Estimated by a model fitted to DFT

{"formula": "zinc-blende GaP", "case": "Ba_Ga-V_Ga complex", "xc": "ML-predicted HSE06", "remark": "shallow levels aren't counted", "position of the -1/-2 level above the VBM [eV]": 0.98}
{"formula": "silicon", "case": "silver in place of one silicon atom paired with titanium replacing a silicon atom", "xc": "surrogate HSE06", "remark": "shallow levels aren't counted", "ε(0/-1) referenced to the valence band edge [eV]": 0.69}
{"formula": "rutile SnO2", "sg": "P42/mnm", "case": "Mg substituting for Sn directly beside an interstitial Mn atom", "xc": "estimated HSE06", "remark": "shallow levels aren't counted", "transition level above valence band (+2/+1) [eV]": 1.21}
{"formula": "fluorite CeO2", "case": "1NN complex of Te occupying one O site with one Ga atom in place of a host Ce atom", "xc": "ML-estimated HSE06", "remark": "shallow levels aren't counted", "ε(+5/+3) − E_V [eV]": 0.93}